Within ML-r2SCAN+rVV10, Pb₃GeAs₄ [P4/mmm, #123] is found to have a bulk modulus of 63 GPa.